Surrogate-model predictions

Fm-3m Pd(110) on I4/m Zr5Te4(100)
functional: surrogate r2SCAN+rVV10
work of separation: 3.19 J/m2